Machine-learning estimates, not calculations

The Al_Mg-C_i pair in rock-salt MgO was studied in estimated HSE06, where its binding energy, neutral complex from neutral partners equals 2.88 eV. Substitutional Ni on the Ti site immediately neighbouring the Sc-on-Sr substitution in tetragonal SrTiO3 was studied in estimated HSE06, where its energy released by the reaction Ni_Ti(0) + Sc_Sr(+1) + h⁺ → Ni_Ti–Sc_Sr(+2) equals 0.18 eV. The nearest-neighbour pair of a single H interstitial and the Li-on-Hf substitution in polar orthorhombic HfO2 was studied in surrogate HSE06, where its energy released by the reaction Li_Hf(+1) + H_i(+1) → Li_Hf–H_i(+2) equals 0.65 eV. Within estimated HSE06, substitutional Te on the O site next to Li at a site normally held by Be in wurtzite BeO (P63mc) is found to have a binding energy (positive if they attract) (Li_Be(-1) + Te_O(-2) → Li_Be–Te_O(-3)) of -0.49 eV. The Ti_Hf-Zn_Zr pair in Hf0.5Zr0.5O2 in hafnia's polar orthorhombic form, with Hf and Zr in alternate (001) planes was studied in surrogate HSE06, where its stabilization energy of the pair in Ti_Hf(-2) + Zn_Zr(-2) → Ti_Hf–Zn_Zr(-4) equals -0.42 eV. Al at a Zr site next to Be replacing a Zr atom in monoclinic ZrO2 was studied in ML-predicted HSE06, where its binding energy (positive if they attract) (Fermi level at the host's own trapped hole's level) equals 1.15 eV. Within estimated HSE06, Si at an Y site paired with substitutional Sr on the Y sublattice in bixbyite Y2O3 is found to have a E_B (neutral) of 4.99 eV. The 1NN complex of one La atom in place of a host Ca atom with Br at a site normally held by F in fluorite CaF2 was studied in ML-HSE06, where its pair binding energy (Br_F(0) + La_Ca(+1) → Br_F–La_Ca(+1)) equals 0.25 eV.